These calculated values have been blurred a little, so none is exact.

The predicted (0/+2) defect level above the top of the valence band for the complex formed by substitutional Ga on the Si site and substitutional F on the C site (GaSi–FC) in 4H-SiC, using approximate HSE06, is 1.28 eV.
Note that the approximate HSE06+SOC band offset VBM(Al₀.₇₅Ga₀.₂₅Sb) − VBM(MgSe₀.₅Te₀.₅) for the interface of Al₀.₇₅Ga₀.₂₅Sb with MgSe₀.₅Te₀.₅, (110) orientation, at the in-plane lattice constant of Al₀.₁₈₇₅Ga₀.₈₁₂₅Sb is 1.7 eV.
Within the approximate r²SCAN+rVV10 with HSE06 band edges approximation, the band offset CBM(SnSe₂) − CBM(HfS₂) for a bilayer with SnSe₂ on top of HfS₂ takes the value about -0.4 eV.
According to approximate r²SCAN with HSE06 band edges, the p-type Schottky barrier height for amorphous HfO₂ with a largely disordered Y₃Hf metal gate, with 4.5 interfacial O atoms per nm² (remark: a learned potential made the glass; doubtful) equals 5.0 eV.
Approximate HSE06 predicts the interfacial segregation energy relative to bulk Si₀.₇₅Ge₀.₂₅ for Cl_i at the Si/Si₀.₇₅Ge₀.₂₅(001) heterointerface (1.66×10¹⁴ atoms/cm²) (remark: the alloy is an ordered stand-in) to be about -0.01 eV.
Within approximate r²SCAN+rVV10, the unrelaxed work of separation W_sep for monolayer MoTe2 on TaN(100) comes to 1.3 J m-2.
In the approximate r²SCAN+rVV10 with HSE06 band edges description of a bilayer with CdPSe₃ on top of GeSe (remark: this method failed a lab check: barrier for holes), the band offset VBM(GeSe) − VBM(CdPSe₃) is about 1.0 eV.
Checked the approximate r2SCAN lowest calculated energy vs. the NN pair (charge -3, separation 4.63 Å) for the complex formed by substitutional Y on the Zr site and substitutional C on the O site (YZr–CO) in monoclinic ZrO₂ (No. 14) and got -0.58 eV.
This section concerns the complex formed by a H interstitial defect and a Si monovacancy (Hᵢ–V_Si) in 4H-SiC (remark: v_Si–H_i can rearrange into a lower defect), whose (−3/−2) defect level below the bottom of the conduction band in approximate HSE06 is about 0.42 eV.
With exchange and correlation described by approximate r²SCAN+rVV10 with HSE06 band edges, the band offset VBM(KInTe₂) − VBM(BaSiF₆) for I4/mcm KInTe2(110) on R-3m BaSiF6(11-20) is about 6.1 eV.
In the approximate HSE06 description of the complex formed by substitutional Hf on the Si site and substitutional Ga on the Si site (HfSi–GaSi) in low quartz (SiO₂) (remark: Ga_Si–Hf_Si(+1) has rearranged away from the named sites; Ga_Si–Hf_Si(0) has rearranged away from the named sites; the host may rearrange around Ga_Si–Hf_Si(+1)), the (0/+1) defect level above the top of the valence band is about 0.42 eV.
We report the approximate r2SCAN interfacial segregation energy relative to bulk In₀.₅Al₀.₅As for tin incorporated on aluminum, gallium or indium sites at the interface between In₀.₅Al₀.₅As and the In₀.₅Ga₀.₅As(001) substrate (1.44×10¹⁴ atoms/cm²) as -0.1 eV.
For a system consisting of V_Au-mediated Mn_Au diffusion in Au (No. 225, fcc), the approximate r2SCAN vacancy formation energy is about 0.54 eV.
In the approximate HSE06 description of the complex formed by a H interstitial defect and substitutional In on the Ga site (Hᵢ–In_Ga) in wurtzite GaN, the pair binding energy (neutral defects, positive if bound) is about -0.2 eV.
Using approximate HSE06+SOC, we find that the band offset CBM(GaAs₀.₄₃₇₅Sb₀.₅₆₂₅) − CBM(In₀.₅₆₂₅Al₀.₀₆₂₅Ga₀.₃₇₅As) for the interface of In₀.₅₆₂₅Al₀.₀₆₂₅Ga₀.₃₇₅As with GaAs₀.₄₃₇₅Sb₀.₅₆₂₅, (001) orientation, at the in-plane lattice constant of InP is 0.41 eV.
For reference, the approximate r²SCAN with HSE06 band edges p-type Schottky barrier height for crystalline W3YN4 on amorphous HfO2 with 7 O/nm² between them (remark: a learned potential made the glass; doubtful) is 3.2 eV.
